Estimates, from a fitted model

For each compound: ML-estimated fundamental band gap [electron-volts]; ML-estimated volume per atom [Å³ per atom]; ML-estimated total thermal conductivity [W/mK]; ML-estimated modulus of elasticity [GPa]
NaAl0.15In0.85Te2 (I4/mcm) | 1.58 30.9 0.64 28.3
Sr2C7Se7S2 | 2.46 23.0 1.39 24.2
NbCuO2N | 1.60 12.28 3.24 146
Cs3Tm2AsSe11 | 1.63 31.3 0.494 28.1
V0.99Nb0.01S | 0.40 13.98 8.5 187
Cs2SnI2.38Br3.62 | 1.91 39.3 0.435 14.3
Rb1.9K0.1TeI6 | 1.39 43.2 0.452 15.8
Cs3AgSn3Se8 | 1.77 34.0 0.400 23.5
K4Mg4Si19 | 0.93 21.8 4.46 80
PtFeBr4 | 2.24 26.9 2.09 24.3
Cs2RbScF6 | 9.51 20.5 0.91 39.3
BiOBr0.81I0.19 | 2.10 21.6 0.86 55
PdAs4H12NiC7 | 2.27 12.26 2.75 19.8
K2ZnSnTe4 | 1.24 33.0 0.72 25.0
MnCu2P2Se6 | 1.65 22.6 1.86 40.3
CsMgAsS3 (P2_1/c) | 2.67 27.9 0.78 28.9